Predictions of a model fitted to DFT for possibly hypothetical materials (not calculations):

formula  space group  case  theory  remark  result
CuSrSnO4  P21/c  -  ML-HSE06  -  predicted band gap E$_g$ 3.2 eV
Sc$_2$Zr$_6$O$_{15}$  P2$_1$, monoclinic  -  ML-HSE06  -  predicted band gap E$_g$ 5.4 eV
Ag$_2$BeSnSe$_4$  I-4, tetragonal  Li replacing Be, in the growth that favours it most  ML-r2SCAN+rVV10 with HSE06 band edges  further charges may be stable  formation energy with the Fermi level at midgap 0.3 eV
LaPr$_8$Lu$_7$I$_{16}$O$_{16}$  Cm, monoclinic  -  ML-r2SCAN  -  effective mass of electrons 1.9 m0
HfZn$_4$Cr$_5$Au$_9$  F-43m, cubic  -  ML-r2SCAN  -  formation enthalpy -0.2 eV per atom
monolayer GaTe on AuIn2(111)  -  -  ML-r2SCAN+rVV10  -  W$_{ad}$ (unrelaxed) 0.3 J m⁻²
CsSc$_3$Ta$_2$W$_2$O$_{16}$  P2/c, monoclinic  -  ML-r2SCAN  without LO-TO splitting  highest-frequency Γ mode without LO–TO splitting 929 cm-1
SrMoO$_3$(HAsO$_4$)·H$_2$O  C2/c, monoclinic  -  ML-r2SCAN  -  bulk modulus B 53 GPa
BaMn$_2$AsP  I4mm, tetragonal  (101) slab  ML-r2SCAN  -  ionization energy 4.0 eV
Cu$_3$Ni(OH)$_6$Br$_2$  R-3m, rhombohedral  -  ML-r2SCAN+U  without LO-TO splitting  highest-frequency Γ mode without LO–TO splitting 3474 cm-1
Sn impurity in Ru at T = 550 K  -  -  ML-r2SCAN  -  grain boundary segregation free energy -0.7 eV
Ir(111)/LiYF$_4$(112) interface  -  -  ML-r2SCAN+rVV10 with HSE06 band edges  -  n-SBH 4.9 eV
41TiO$_2$·34SiO$_2$·25MgO glass  -  -  ML-r2SCAN  a learned potential made the glass  form. energy -3.0 eV per atom
amorphous Si30S46Ge14Te10  -  -  ML-r2SCAN  a learned potential made the glass  ε(0) 8
4H-SiC with an a-Mg$_{0.6}$In$_{0.4}$O$_{1.2}$ overlayer  -  -  ML-r2SCAN with hybrid band edges  a learned potential made the glass; this method failed a lab check  E$_c$(Mg$_{0.6}$In$_{0.4}$O$_{1.2}$) - E$_c$(4H-SiC) -1.7 eV
Sc$_3$AsTe$_2$  C2/m, monoclinic  -  ML-r2SCAN  -  bulk modulus B 73 GPa